TiC(100)/single-layer PtS2 contact
functional: ML-r2SCAN+rVV10 with HSE06 band edges
remark: this method failed a lab check
Φ_Bn: 0.72 eV

HfTe2/single-layer Sb2Te3 contact
functional: ML-r2SCAN+rVV10 with HSE06 band edges
remark: this method failed a lab check
Φ_Bn: 0.36 eV

Au(111)/single-layer GeS contact
functional: ML-r2SCAN+rVV10 with HSE06 band edges
remark: this method failed a lab check
Φ_Bn: 1.27 eV

TiS2/single-layer HfSe2 contact
functional: ML-r2SCAN+rVV10 with HSE06 band edges
remark: this method failed a lab check
Φ_Bn: 1.03 eV

Ta(111)/single-layer WSi2N4 contact
functional: ML-r2SCAN+rVV10 with HSE06 band edges
remark: this method failed a lab check
Φ_Bn: 0.15 eV

Zn(0001)/single-layer SnS contact
functional: ML-r2SCAN+rVV10 with HSE06 band edges
remark: this method failed a lab check
Φ_Bn: 0.89 eV

Pt(100)/single-layer BiOI contact
functional: ML-r2SCAN+rVV10 with HSE06 band edges
remark: this method failed a lab check
Φ_Bn: -0.25 eV

monolayer GaTe on TiSe2
functional: ML-r2SCAN+rVV10 with HSE06 band edges
remark: this method failed a lab check
Φ_Bn: 1.67 eV

monolayer Bi2Se3 on NiAl(110)
functional: ML-r2SCAN+rVV10 with HSE06 band edges
remark: this method failed a lab check
Φ_Bn: -0.71 eV

monolayer MoTe2 on In(101)
functional: ML-r2SCAN+rVV10 with HSE06 band edges
remark: this method failed a lab check
Φ_Bn: 0.36 eV

Pd(100)/single-layer α-In2Se3 (octahedral In down) contact
functional: ML-r2SCAN+rVV10 with HSE06 band edges
remark: this method failed a lab check
Φ_Bn: -0.15 eV

In(101)/single-layer MoSSe (S side down) contact
functional: ML-r2SCAN+rVV10 with HSE06 band edges
remark: this method failed a lab check
Φ_Bn: 0.18 eV

Sb(0001)/single-layer α-In2Se3 (tetrahedral In down) contact
functional: ML-r2SCAN+rVV10 with HSE06 band edges
remark: this method failed a lab check
Φ_Bn: 0.42 eV

RhTe2/single-layer GeSe contact
functional: ML-r2SCAN+rVV10 with HSE06 band edges
remark: this method failed a lab check
Φ_Bn: 1.54 eV

monolayer PbI2 on Ag(111)
functional: ML-r2SCAN+rVV10 with HSE06 band edges
remark: this method failed a lab check
Φ_Bn: -0.25 eV

VS2/single-layer MoSe2 contact
functional: ML-r2SCAN+rVV10 with HSE06 band edges
remark: this method failed a lab check
Φ_Bn: 1.51 eV